Approximate values from a learned model for real and hypothetical materials (not calculations).

ML-DFT (r2SCAN) run on orthorhombic BaBeGeO₄ in Pna2₁, neutral missing O atom, O-rich limit finished: formation energy = 4.03 eV
ML-DFT (r2SCAN) run on Pu8Zr4Ti3N15 in I4/mmm, neutral N vacancy, N-rich finished: formation energy = 2.88 eV
ML-r²SCAN+rVV10 run on Rb2HgSnTe2Se2 in C2, neutral Se vacancy, Se-rich finished: formation energy = 1.47 eV
ML-DFT (r2SCAN) run on monoclinic BiCuS₂ in P2₁/c, neutral missing Cu atom, Cu-rich limit finished: formation energy = 0.38 eV
ML-DFT (r2SCAN) run on triclinic La₃O₇Sb in P1̄, neutral missing La atom, La-rich limit finished: formation energy = 12.68 eV
ML-r²SCAN+rVV10 run on triclinic Au₂RuSe₃ in P1, neutral missing Au atom, Au-rich limit finished: formation energy = 0.62 eV
ML-r²SCAN+rVV10 run on tetragonal InLa₅Se₈ in I4̄, neutral missing Se atom, Se-rich limit finished: formation energy = 3.82 eV
ML-DFT (r2SCAN) run on LaPaO4 in I41/amd, neutral O vacancy, O-rich finished: formation energy = 6.02 eV
ML-r²SCAN+rVV10 run on YAcGaN3 in C2/c, neutral N vacancy, N-rich finished: formation energy = 2.89 eV
ML-r²SCAN+rVV10 run on tetragonal GeSr₄Te₂ in I4̄2d, neutral missing Te atom, Te-rich limit finished: formation energy = 4.57 eV
ML-DFT (r2SCAN) run on rhombohedral DyN₂Sc in R3̄m, neutral missing N atom, N-rich limit finished: formation energy = 2.95 eV
ML-DFT (r2SCAN) run on Cu4SiC8 in I41/a, neutral Cu vacancy, Cu-rich finished: formation energy = 0.97 eV
ML-r²SCAN+rVV10 run on monoclinic CuInMgPo₃ in Cm, neutral missing Cu atom, Cu-rich limit finished: formation energy = 0.07 eV
ML-DFT (r2SCAN) run on orthorhombic LaMoN₃ in Ama2, neutral missing N atom, N-rich limit finished: formation energy = 1.63 eV
ML-r²SCAN+rVV10 run on Ca4B3Zn in Pmm2, neutral Zn vacancy, Zn-rich finished: formation energy = 0.86 eV
ML-DFT (r2SCAN) run on monoclinic LiScW₂O₈ (lithium scandium double tungstate) in C2/c, neutral missing O atom, O-rich limit finished: formation energy = 5.28 eV
ML-DFT (r2SCAN) run on Ba2NF in P21, neutral Ba vacancy, Ba-rich finished: formation energy = 3.11 eV
ML-DFT (r2SCAN) run on Hf3Ti5N8 in R-3m, neutral N vacancy, N-rich finished: formation energy = 3.09 eV
ML-DFT (r2SCAN) run on BaFe5 in Cmcm, neutral Fe vacancy, Fe-rich finished: formation energy = 0.97 eV
ML-r²SCAN+rVV10 run on Co2S3 in R-3c, neutral S vacancy, S-rich finished: formation energy = 2.78 eV
ML-r²SCAN+rVV10 run on rhombohedral I₃InNi₈S₆Se₂ in R3, neutral missing I atom, I-rich limit finished: formation energy = 1.73 eV
ML-DFT (r2SCAN) run on monoclinic C₄IrYb₃ in C2/m, neutral missing C atom, C-rich limit finished: formation energy = 1.38 eV
ML-DFT (r2SCAN) run on orthorhombic Ca₂O₃Zn in Immm, neutral missing O atom, O-rich limit finished: formation energy = 5.15 eV
ML-DFT (r2SCAN) run on orthorhombic GaNi₂V₂ in Cmmm, neutral missing Ni atom, Ni-rich limit finished: formation energy = 1.72 eV
ML-DFT (r2SCAN) run on orthorhombic Sn₅Zn₃ in Cmcm, neutral missing Sn atom, Sn-rich limit finished: formation energy = 0.11 eV
ML-DFT (r2SCAN) run on TeSeO in P1, neutral O vacancy, O-rich finished: formation energy = 2.08 eV
ML-DFT (r2SCAN) run on rhombohedral La₂O₆ScTl in R3̄, neutral missing O atom, O-rich limit finished: formation energy = 3.15 eV
ML-DFT (r2SCAN) run on K2Ag3Sb5S10 in C2/c, neutral K vacancy, K-rich finished: formation energy = 3.50 eV
ML-r²SCAN+rVV10 run on Lu2I5Cl in C2, neutral Cl vacancy, Cl-rich finished: formation energy = 4.68 eV
ML-DFT (r2SCAN) run on orthorhombic CdS₃Zn₂ in Fdd2, neutral missing S atom, S-rich limit finished: formation energy = 3.23 eV
ML-DFT (r2SCAN) run on Mg2SiGeN4 in Pmn21, neutral N vacancy, N-rich finished: formation energy = 4.10 eV
ML-DFT (r2SCAN) run on tetragonal Ag₃Nb₄O₁₂ in I4/mmm, neutral missing O atom, O-rich limit finished: formation energy = 0.72 eV